Approximate values from a learned model for possibly hypothetical materials (not simulated directly):

Ga$_2$MnTiY$_2$ (space group P-4m2) was studied in ML-r2SCAN, where its T$_{lum}$ (film thickness 10 nm) equals 31.2 %.
Within ML-r2SCAN, Ga$_6$Mg$_{12}$Ti (space group R-3) is found to have a T$_{lum}$ (film thickness 10 nm) of 13.6 %.